Estimates, from a fitted model

Columns: ML-estimated highest phonon frequency [cm⁻¹]; ML-estimated formation enthalpy [eV/at.]
Ni(HS)2 = 2448 -0.33
Sr2FeSi2N7 = 1200 -0.9
Na3Zn(ScO2)5 = 664 -3.2
Cs2SnF6 = 564 -3.0
AlI7Pb2 = 274 -0.67
Li0.11Co0.89O = 547 -1.4
RbP3 = 610 -0.33
Rb11Tl6Cl29 = 295 -1.6
BaNi = 212 -0.05
Pm-3m Cl3N = 996 0.12
Ge2In = 191 0.05
Cs9Mg3I9Bi4Cl18 = 300 -1.6
RbCaH6N3 = 3416 -0.49
GaAs0.44P0.56 = 368 -0.47
CuS2Au = 352 -0.16
C2/c Tl2Ni3.84Mn0.16P4O15 = 1162 -2.0
I41/acd KN = 1396 -0.13
NaMnH2NiMoO6 = 1770 -1.7
LaSb5Ti3 = 261 -0.77
SrSnF4 = 458 -3.2
Ia-3d K3Gd3Te2O12 = 736 -2.5
SrBr = 129 -1.9
Mn2Sb2O5Se = 642 -1.5
Mg3.68Zn0.32La6O12S = 645 -3.4
K2SrCr2O8 = 928 -2.3
Zr1.0104Hf0.0096Ti0.0001Si0.9709P0.0073O4 = 1007 -3.5
SiPtO4 = 961 -1.8
Pnma CaGe2(BO4)2 = 1132 -2.5
RhPO4 = 1096 -1.8
GaMoPO7 = 1245 -2.2
P-3m1 In2NiSe4 = 273 -0.56
CaP3N3F8 = 1236 -2.4